{"compound": "a-Si0.87Ti0.13Ox", "method": "ML-r²SCAN with HSE06's shift", "remark": "a learned potential made the glass; this method failed a lab check", "predicted Tauc gap [eV]": 5.14}
{"compound": "amorphous Sn48Ga32Zr11Zn9 oxide", "method": "ML-r²SCAN with HSE06's shift", "remark": "a learned potential made the glass; this method failed a lab check", "predicted Tauc gap [eV]": 2.89}
{"compound": "amorphous Si97Ca3 oxynitride with 56% N", "method": "ML-r²SCAN with HSE06's shift", "remark": "a learned potential made the glass; this method failed a lab check", "predicted Tauc gap [eV]": 5.01}
{"compound": "amorphous aluminum magnesium oxynitride (Mg/(Al+Mg) = 0.15, N/(N+O) = 0.06)", "method": "ML-r²SCAN with HSE06's shift", "remark": "a learned potential made the glass; this method failed a lab check", "predicted Tauc gap [eV]": 5.00}
{"compound": "amorphous Si85Ti15 oxynitride with 40% N", "method": "ML-r²SCAN with HSE06's shift", "remark": "a learned potential made the glass; this method failed a lab check", "predicted Tauc gap [eV]": 3.59}
{"compound": "amorphous 52.6Ga2O3-19.8In2O3-20.7GeO2-6.9SiO2 (mol%)", "method": "ML-r²SCAN with HSE06's shift", "remark": "a learned potential made the glass; this method failed a lab check", "predicted Tauc gap [eV]": 3.06}
{"compound": "amorphous Bi79Nb16Al5 oxide", "method": "ML-r²SCAN with HSE06's shift", "remark": "a learned potential made the glass; this method failed a lab check", "predicted Tauc gap [eV]": 3.31}
{"compound": "a-Al0.38Te0.37Ge0.25", "method": "ML-r²SCAN with HSE06's shift", "remark": "a learned potential made the glass; this method failed a lab check", "predicted Tauc gap [eV]": 1.06}
{"compound": "a-Te0.41S0.39Ge0.13P0.07", "method": "ML-r²SCAN with HSE06's shift", "remark": "a learned potential made the glass; this method failed a lab check", "predicted Tauc gap [eV]": 0.94}
{"compound": "amorphous silicon magnesium oxynitride (Mg/(Si+Mg) = 0.37, N/(N+O) = 0.29)", "method": "ML-r²SCAN with HSE06's shift", "remark": "a learned potential made the glass; this method failed a lab check", "predicted Tauc gap [eV]": 5.31}
{"compound": "amorphous Zr59Hf20La21 oxide", "method": "ML-r²SCAN with HSE06's shift", "remark": "a learned potential made the glass; this method failed a lab check", "predicted Tauc gap [eV]": 5.21}
{"compound": "amorphous aluminum silicon oxynitride (Si/(Al+Si) = 0.44, N/(N+O) = 0.58)", "method": "ML-r²SCAN with HSE06's shift", "remark": "a learned potential made the glass; this method failed a lab check", "predicted Tauc gap [eV]": 4.76}